Surrogate-model predictions

With ML-estimated HSE06, we obtain for H at an interstitial site directly beside Si at a site normally held by O in monoclinic HfO2 a fixed-charge binding energy for Si_O(-2) + H_i(-1) → Si_O–H_i(-3) of 0.11 eV.